Rough figures, taken from calculations and perturbed at random

- monoclinic HfO2 (P21/c), In_Hf-Si_Hf complex: approximate HSE06 (remark: some electrons of In_Hf–Si_Hf(-2) may be the host's own; some electrons of In_Hf–Si_Hf(-3) may be the host's own) transition level above valence band (-2/-3) 5.28 eV